# A fitted model's guesses for real and hypothetical materials (not first-principles results)

We ran ML-r2SCAN with spin–orbit coupling on YKO₂ in R3̄m, #166 and found that its magnitude of the conduction-band spin splitting is 0.0 meV.